Estimates for ideal, clean interfaces

Q: What does ML-predicted r²SCAN+rVV10 give for a film of TaSi$_{2}$(0001) on YSF(0001) (remark: this method failed a lab check: work of separation)?
A: The work of separation W$_{sep}$ is 1.08 J/m^2.